- Sr₁₂BiV₇O₃₂ in P1, no. 1: ML-DFT-HSE06 predicted SOC-corrected band gap 4.09 eV
- InAlSeS₂ in Cmc2₁, no. 36: ML-r2SCAN+rVV10 vibrational free energy at 1000 K -352 meV atom⁻¹
- Zr2Pd5Ge4 in Cmce: ML-DFT-r2SCAN reflectance at a wavelength of 650 nm 54.6 %
- SrNiIn₅ in P4/mmm, no. 123: ML-DFT-r2SCAN g(EF) 0.374 per eV per atom
- monoclinic SrBi₂O₄(100) on a cubic PrH₂(111) substrate: ML-r2SCAN+rVV10 closest atomic contact across the interface 2.48 Å
- ScMn2Ni9 in P4/mmm: ML-DFT-r2SCAN rms electron group velocity at EF 3.56 ×10⁵ m/s
- InₓGa₁₋ₓP (x = 0.9375)/In₀.₈₇₅Ga₀.₁₂₅As₀.₆₂₅P₀.₃₇₅ heterojunction on InP(110): ML-HSE06 + SOC predicted band gap of In₀.₉₃₇₅Ga₀.₀₆₂₅P 1.35 eV
- Sr₇Fe₇TeSe₅S₂₈ in P-1, no. 2: ML-r2SCAN shifted to the HSE06 gap birefringence at 589 nm 0.60
- CaAgCoF6 in C2: ML-r2SCAN+U mean atomic volume 14.5 Å³ per atom
- AuInTe in F-43m: ML-DFT-r2SCAN imaginary part of the interband dielectric function at 2 eV 20.1
- Nb2V7Ni8P8 in C2/m: ML-r2SCAN+rVV10 negative of the ratio of the real to the imaginary part of the permittivity at 633 nm 0.00
- YZr2Ta3C6 in C2/m: ML-DFT-r2SCAN S-wave velocity VS 4.47 km/s